Estimates for ideal, clean interfaces

Fm-3m Cu(111) on Fm-3m CoO(100) | ML-r2SCAN+rVV10 (remark: this method failed a lab check: work of separation) | work of separation 1.32 J/m^2
Ta(110)/LaInO₃(010) | ML-r2SCAN+rVV10 (remark: this method failed a lab check: a work of adhesion's change between two substrates) | work of separation 3.58 J/m^2
R-3m Pt3Te4(0001) on Fm-3m Na2Se(111) | ML-r2SCAN+rVV10 (remark: this method failed a lab check: work of separation) | work of separation 0.28 J/m^2
γ-Ni(100) on a hexagonal CaIn₂P₂(0001) substrate | ML-r2SCAN+rVV10 (remark: this method failed a lab check: work of separation) | work of separation 2.51 J/m^2